| Crystal | Symmetry | System | Method | Result |
|---|---|---|---|---|
| Zn<sub>5</sub>Rh<sub>6</sub>Y(101) surface | Immm | - | ML-RPBE | S adsorption energy (RPBE) -1.85 eV |
| PbAuNd(11-21) surface | P-62m | - | ML-RPBE | H adsorption energy (RPBE) -0.35 eV |
| AgZnAl | Amm2 | (113) surface | ML-RPBE | H adsorption energy (RPBE) 0.20 eV |
| MgSr<sub>6</sub>SiO<sub>2</sub>(110) surface | Fm-3m | - | ML-RPBE | N adsorption energy (RPBE) -0.71 eV |
| RuSr<sub>2</sub>N<sub>2</sub>(114) surface | I4/mmm | - | ML-RPBE | H adsorption energy (RPBE) -0.59 eV |
| ZrMo2Al4 | I4/mmm | (112) surface | ML-DFT-r2SCAN | meta-GGA (r2SCAN) adsorption energy for *F -1.87 eV |
| TlOs<sub>2</sub>Sc<sub>3</sub>(100) surface | P4/mmm | - | ML-BEEF-vdW, on RPBE's structures | H adsorption energy (BEEF-vdW) -0.88 eV |
| Pd<sub>3</sub>Co<sub>5</sub>Ge<sub>2</sub>(110) surface | P4/mbm | - | an ML model of the study of adsorption in HSE06+D4 (starting from r2SCAN's structures) | adsorption energy E<sub>ads</sub> of H<sub>2</sub>O calculated using HSE06 with the D4 dispersion correction -0.51 eV |
| Sc<sub>2</sub>SrS<sub>3</sub>(10-10) surface | P-3m1 | - | ML-DFT-r2SCAN | adsorption energy of NH<sub>3</sub> calculated with the r²SCAN functional -1.30 eV |
| NbVRe2 | Fm-3m | (110) surface | ML-BEEF-vdW, on RPBE's structures | O adsorption energy (BEEF-vdW) -1.91 eV |
| Ca9Al12Ga9Ni3Sn2 | P63/mmc | (21-30) surface | an ML model of the study of adsorption in HSE06+D4 (starting from r2SCAN's structures) | carbon adsorption energy E<sub>ads</sub> at the HSE06-D4 level 2.64 eV |
| HfC(210) surface | Pnma | - | ML-RPBE | H adsorption energy (RPBE) -0.44 eV |